Output of a DFT surrogate (not calculations):

Compound	Space group	Theory	Formation energy [eV atom⁻¹]
FeNb15O11	P4/mmm	ML-DFT (r2SCAN)	-1.74
Mg2Pd3Al2	R-3m	ML-DFT (r2SCAN)	-0.72